Estimated by a model fitted to DFT

| compound | method | remark | work of separation [J/m2] |
|---|---|---|---|
| PrCd(100) on Ir₃Ge₇(100) | ML-predicted r2SCAN+rVV10 | - | 3 |
| R-3m Pt2Te3(0001) on Pnma CaH2(001) | ML-predicted r2SCAN+rVV10 | this method failed a lab check: work of separation | 0.3 |
| CoAl(110) on Ni(110) | ML-predicted r2SCAN+rVV10 | - | 4.2 |
| In(110) on NdAlO₃(011̄2) | ML-predicted r2SCAN+rVV10 | this method failed a lab check: work of separation | 0.9 |
| Pm-3n W(110) on P6/mmm ScB2(10-11) | ML-predicted r2SCAN+rVV10 | - | 4.2 |
| VRh₃(111) on Pt(111) | ML-predicted r2SCAN+rVV10 | - | 5.2 |
| Ti₄O₅(001) on NaBr(100) | ML-predicted r2SCAN+rVV10 | this method failed a lab check: work of separation | 0.6 |
| Sr₃SnO(100) on Co₂Si(100) | ML-predicted r2SCAN+rVV10 | - | 2.6 |
| YB₁₂(111) on LuIr₂(111) | ML-predicted r2SCAN+rVV10 | - | 6.1 |
| TiH₂(101) on Ni₃B(001) | ML-predicted r2SCAN+rVV10 | - | 3.5 |
| NiAs(101̄0) on TiSe₂(0001) | ML-predicted r2SCAN+rVV10 | - | 0.4 |
| CaAg(111) on BaF₂(110) | ML-predicted r2SCAN+rVV10 | this method failed a lab check: work of separation | 0.7 |